Output of a DFT surrogate for materials that may not exist (not simulated directly):

CRu₇ in R-3m was studied in ML-DFT-r2SCAN, where its estimated energy gap equals 0.00 eV.

Within ML-DFT-r2SCAN, O₁₂PbRb₄W₃ in P1 is found to have a bulk modulus B0 of 25.8 GPa.

Within ML-DFT-r2SCAN, amorphous SiCaYOxNy (Si:Ca:Y = 69:24:7, O:N = 53:47) (remark: a learned potential made the glass) is found to have an εs of 9.7.

Within ML-r2SCAN and r2SCAN+rVV10, Al₂BaIn₂SrTe₈ in P1 is found to have a static k value of 13.0.